compound	space group	system	functional	result
GaSr<sub>2</sub>BaNaSbAsTe<sub>2</sub>	P2<sub>1</sub>/c, monoclinic	-	ML-HSE	predicted bandgap 1.37 eV
Au<sub>2</sub>TiScSbTe	P-4m2, tetragonal	(112) face	ML-r²SCAN	valence band maximum below the vacuum level 4.39 eV